Approximate values: calculated results with some random noise added.

Approximate r2SCAN | an interstitial chlorine impurity at the film-substrate interface of Si0.5Ge0.5 on Si(001) (1.69×10¹⁴ per cm²) (remark: the alloy is an ordered stand-in) | segregation energy (from the interior of Si0.5Ge0.5) | 0.05 eV
If approximate HSE06 is used for germanium sitting on aluminum or gallium sites where the Al0.5Ga0.5As layer meets the underlying GaAs(001) (1.56×10¹⁴ per cm²), the resulting segregation energy (from the interior of GaAs) is -0.02 eV.
If approximate HSE06 is used for nitrogen sitting on arsenic or phosphorus sites where the In0.5Ga0.5P layer meets the underlying GaAs(001) (1.56×10¹⁴ per cm²), the resulting segregation energy (from the interior of GaAs) is about -0.22 eV.
The approximate HSE06 data give the segregation energy (from the interior of Si0.5Ge0.5) for Mg in place of Ge or Si at the interface of Si0.5Ge0.5 on Ge(001) (1.55×10¹⁴ per cm²) (remark: the alloy is an ordered stand-in) as about -0.4 eV.
For the segregation energy (from the interior of Si0.5Ge0.5) of Te substituting for Ge or Si at the Si0.5Ge0.5/Si(111) heterointerface (1.95×10¹⁴ per cm²) (remark: the alloy is an ordered stand-in), approximate r2SCAN yields -0.15 eV.
For the segregation energy (from the interior of GaAs) for Cu as an interstitial at the interface of Al0.5Ga0.5As on GaAs(001) (1.56×10¹⁴ per cm²), the approximate HSE06 value is about -0.19 eV.
For the hydrogen interstitial at the interface between AlAs and the GaAs(001) substrate (1.56×10¹⁴ per cm²) (remark: a nearly equal site gives another shift), the segregation energy (from the interior of AlAs) expected from approximate r2SCAN is 0.00 eV.
In the approximate HSE06 description of Zn_Ge at the GaAs/Ge(110) heterointerface (1.46×10¹⁴ per cm²), the segregation energy (from the interior of Ge) is about -0.20 eV.
Next is Bi in place of Ge or Si at the interface of Si0.5Ge0.5 on Si(111) (0.65×10¹⁴ per cm²) (remark: the alloy is an ordered stand-in), where approximate r2SCAN puts the segregation energy (from the interior of Si) at 0.08 eV.
In this work, the segregation energy (from the interior of Si) for B substituting for Ge or Si at the Si0.75Ge0.25/Si(110) heterointerface (0.6×10¹⁴ per cm²) (remark: the alloy is an ordered stand-in) at the approximate r2SCAN level is -0.1 eV.
Going by approximate r2SCAN, the segregation energy (from the interior of Si0.5Ge0.5) for Te substituting for Ge or Si at the Si0.5Ge0.5/Si(110) heterointerface (0.6×10¹⁴ per cm²) (remark: the alloy is an ordered stand-in) should be about 0.0 eV.
Note on the Ge/Si(111) heterojunction with H incorporated interstitially at the interface (1.95×10¹⁴ per cm²): segregation energy (from the interior of Si) with approximate HSE06 is about 0.0 eV.
Note that the approximate r2SCAN segregation energy (from the interior of Si0.25Ge0.75) for Na_i at the Ge/Si0.25Ge0.75(001) heterointerface (1.59×10¹⁴ per cm²) (remark: the alloy is an ordered stand-in) is about 0.05 eV.
This section concerns cadmium sitting on aluminum or gallium sites where the AlAs layer meets the underlying GaAs(001) (1.56×10¹⁴ per cm²), whose segregation energy (from the interior of GaAs) in approximate r2SCAN is 0.0 eV.
When magnesium sitting on aluminum or indium sites where the In0.5Al0.5As layer meets the underlying InP(001) (0.72×10¹⁴ per cm²) is treated with approximate r2SCAN, the segregation energy (from the interior of In0.5Al0.5As) is 0.0 eV.
For the segregation energy (from the interior of In0.25Ga0.75N) for scandium sitting on gallium or indium sites where the In0.25Ga0.75N layer meets the underlying GaN(0001) (2.85×10¹⁴ per cm²) (remark: a nearly equal site gives another shift), the approximate r2SCAN value is -0.14 eV.
